In place of calculations or measurements, all entries below give a machine-learned model's estimate of what the named method would yield. Some random noise has been added.

Checked the estimated r2SCAN meta-GGA work of adhesion (energy per area to part the interface into relaxed surfaces, leaving the impurity where the energy is lower) for a layer of Rh(111) on a substrate of rutile-structured MgF<sub>2</sub>(101) with H at a dose of 1.1e15 cm^-2 sandwiched between them (remark: not checked against measurements) and got 0.1 J/m2.
Next is an overlayer of Cu(111) on orthorhombic perovskite-structured LaScO<sub>3</sub>(100) with C at an areal density of 10.9 nm^-2 at the buried interface (remark: not checked against measurements), where estimated r2SCAN meta-GGA puts the relaxed separation energy per unit area at 0.6 J/m2.
Evaluating the film-substrate work of separation (including relaxation, with the impurity remaining on the surface where it is more stable) for Tl(0001)/B-terminated CuAl2-structured W<sub>2</sub>B(001) with 6.5e14 O atoms per square centimetre between film and substrate (remark: this method has passed no lab check, and failed one on pairs that react) with estimated r²SCAN+rVV10 gives 0.9 J/m2.
The short answer is that the estimated r2SCAN meta-GGA work of separation (relaxed, with the impurity staying on whichever surface gives the lower energy) for Ru(0001) bonded to ZrO<sub>2</sub>(-111) (baddeleyite type) with Zr at 2.3 atoms per nm² in between (remark: not checked against measurements) is 1.2 J/m2.
We report the estimated r²SCAN+rVV10 relaxed separation work for Au(111) deposited over a sheet density of 8.6e14 S atoms per cm² on rock salt-structured KCl(001) (remark: this method failed a lab check: a work of adhesion's change between two substrates) as 0.3 J/m2.
Estimated r²SCAN+rVV10 puts the work of separation (relaxed separated slabs minus the joined interface, per unit area, with the impurity on its preferred side) for Sb(0001) in contact with A-type sesquioxide-structured La<sub>2</sub>O<sub>3</sub>(0001) across an interface containing 5.8e14 atoms/cm² of H (remark: this method failed a lab check: a work of adhesion's change between two substrates) at 0.4 J/m2.
Estimated impurity-modified work of separation for Sn(100) in contact with Fe2P-structured Pd<sub>2</sub>Si(10-11) across an interface containing Cl at a coverage of 2/3 ML (remark: not checked against measurements) (estimated r2SCAN meta-GGA): about 0.36 J/m2.
With exchange and correlation described by estimated r2SCAN meta-GGA, the relaxed work of adhesion for the Sn(100)/rhenium diboride-structured ReB<sub>2</sub>(11-20) stack with S at a coverage of 1.17 ML between the layers (remark: not checked against measurements) is about 0.18 J/m2.
